Learned estimates of DFT results for materials that may not exist:

| compound | space group | theory | remark | result |
|---|---|---|---|---|
| SrSc2Se4 | P2/m, No. 10 | ML-HSE06 | - | electronic contribution to the dielectric constant 6.27 |
| rhombohedral RbTmO2(10-14) on top of orthorhombic As2SO6(001) | - | ML-r²SCAN+rVV10 with HSE06 band edges | 4f levels left out | VBM of RbTmO2 relative to As2SO6 1.37 eV |